Predictions of a model fitted to DFT for materials that may not exist (not calculations)

We ran ML-r2SCAN+rVV10 with HSE06 band edges on Tl(0001) on YF3(111) (β-YF3 structure) and found that its electron barrier height is 3.7 eV.
When the lead(111)/boron arsenide (110) interface is calculated with ML-r2SCAN+rVV10 with HSE06 band edges, the electron barrier height is 1.5 eV.